Surrogate-model predictions

When P-62m Pd2Si(11-21) on P42/mnm MgF2(101) is calculated with estimated r2SCAN+rVV10 (remark: this method failed a lab check: work of separation), the work of separation per unit area is 0.55 J m⁻².